Values estimated by a neural network for materials that may not exist:

At the ML-r2SCAN+rVV10 with HSE06 band edges level, P-3m1 Zr5Te6(11-20) on P-3m1 CaZn2As2(0001) (remark: this method failed a lab check) shows an n-type barrier height of 0.7 eV.